Estimated by a model fitted to DFT

| compound | theory | work of separation [J/m²] |
|---|---|---|
| I4/mcm Zr2Ni(211) on Pm-3n V3Ge(110) | ML-estimated r2SCAN+rVV10 | 4.21 |
| I4122 CdAs2(100) on F-43m GaN(110) | ML-estimated r2SCAN+rVV10 | 1.08 |